ordered CsNa0.25Li1.75TlCl4 (P-1, No. 2) by ML-r2SCAN+rVV10 → CBM effective mass 1.17 m_0
Au2Ba2O5 (Pbam, No. 55) by ML-r2SCAN+U → CBM effective mass 1.37 m_0
HgCrO4 (C2/c) by ML-r2SCAN+U → CBM effective mass 2.11 m_0
LiAg2PO4 (I-4) by ML-DFT-r2SCAN → CBM effective mass 0.48 m_0
MgWAs2O8 (P2_1/m, No. 11) by ML-r2SCAN+U → CBM effective mass 3.5 m_0
Mg2CdCs2O4 (C2/m, No. 12) by ML-DFT-r2SCAN → CBM effective mass 0.41 m_0
C18H11ClAs2S (P-1, No. 2) by ML-r2SCAN+rVV10 → CBM effective mass 4.5 m_0
Mn3O5B (P2/m, No. 10) by ML-r2SCAN+U → CBM effective mass 2.02 m_0
Ca2NbVO6 (P-1) by ML-r2SCAN+U → CBM effective mass 0.98 m_0
MnSrGeO5 (P-1, No. 2) by ML-r2SCAN+U → CBM effective mass 2.16 m_0
CuC2NH2Br (P-1, No. 2) by ML-DFT-r2SCAN → CBM effective mass 4.0 m_0
Zn3Cr4P6O24 (P-1, No. 2) by ML-r2SCAN+U → CBM effective mass 5.3 m_0
SnSr2Te2S2 (C2, No. 5) by ML-r2SCAN+rVV10 → CBM effective mass 0.50 m_0
RuTa3Br6O6 (P-1, No. 2) by ML-DFT-r2SCAN → CBM effective mass 4.8 m_0
PtTlCsO2 (Pmc2_1, No. 26) by ML-r2SCAN+rVV10 → CBM effective mass 1.32 m_0
Sn9MoW2O18 (P4/mbm) by ML-DFT-r2SCAN → CBM effective mass 3.0 m_0
Mg2AgPS4 (I-42m, No. 121) by ML-DFT-r2SCAN → CBM effective mass 0.69 m_0
LiMn3AgF8 (P2/m) by ML-r2SCAN+U → CBM effective mass 0.59 m_0
Ga3SbTe8S (P1, No. 1) by ML-r2SCAN+rVV10 → CBM effective mass 0.47 m_0
YKSe2 (R-3m, No. 166) by ML-r2SCAN+rVV10 → CBM effective mass 0.53 m_0
CeLaTe2F2 (P4mm, No. 99) by ML-DFT-r2SCAN → CBM effective mass 0.52 m_0
Ba8Sb4OF2 (Pcca) by ML-r2SCAN+rVV10 → CBM effective mass 0.57 m_0
La2PbS4 (I-42d, No. 122) by ML-r2SCAN+rVV10 → CBM effective mass 0.77 m_0
Nd(SO4)(OH) (P21/c) by ML-DFT-r2SCAN → CBM effective mass 2.71 m_0